Crystal	Symmetry	Method	Remark	Result
CsZr28Se30	Pmm2	ML-r2SCAN+rVV10	-	shear modulus μ 44 GPa
Zn0.1875Cd0.8125Se/InAs0.875Sb0.125 on Zn0.125Cd0.875Se(001)	-	ML-HSE06+SOC	this method failed a lab check	valence band offset Ev(Zn0.1875Cd0.8125Se) − Ev(InAs0.875Sb0.125) -1.0 eV